# Estimates from a network trained on simulations for known or invented materials (not simulated directly)

## LaSiTeO6 (P312)
ML-r²SCAN results
shear modulus of elasticity: 57 GPa

## Li2InF6 (P-1)
ML-r²SCAN results
B0: 41.3 GPa

## Ta22As33Se9S36 glass (at.%)
ML-r2SCAN+rVV10 results
remark: a learned potential made the glass
ΔEf: -0.48 eV/atom

## Cu16SnSi7Se16S8 (Pm), (1 0 1) slab
ML-r²SCAN results
surface energy γ: 0.33 J m⁻²

## NaLiPu4Tl6Se12 (R-3)
ML-HSE results
estimated E_gap: 0.72 eV

## Mg4InGaAg2S8 (C2/c)
ML-r2SCAN+rVV10 results
Tr(κL)/3 of the isotopically pure material at 300 K (BTE, r2SCAN functional): 1.56 W m-1 K-1

## Fr2ZrBr6 (Fm-3m)
ML-r2SCAN+rVV10 results
hole effective mass mh*: 1.90 mₑ

## InAs1−xPx (x = 0.4375)/MgSe1−xTex (x = 0.0625) heterojunction, strained to InP (001)
ML-HSE06+SOC results
remark: this method failed a lab check
conduction-band offset (MgSe0.9375Te0.0625 minus InAs0.5625P0.4375): 1.01 eV

## Cd3SbI2Cl (Pm)
ML-HSE06 with spin-orbit coupling where it matters, averaged at 300 K results
average hole effective mass (HSE06): 0.311 mₑ

## amorphous Ta0.9La0.1O2.4 on monolayer WS2
ML-r2SCAN with hybrid band edges results
remark: a learned potential made the glass; this method failed a lab check
ΔEc (Ta0.9La0.1O2.4 minus WS2): 0.85 eV

## AlxGa1−xSb (x = 0.75)/Cd0.625Mg0.375S0.25Se0.1875Te0.5625 heterojunction, strained to InAs (001)
ML-HSE06+SOC results
remark: this method failed a lab check
valence-band offset (Al0.75Ga0.25Sb minus Cd0.625Mg0.375S0.25Se0.1875Te0.5625): 1.00 eV

## Ag3S2 (P63/mmc), (10-10) slab
ML-r2SCAN+rVV10 results
surface energy γ: 0.42 J m⁻²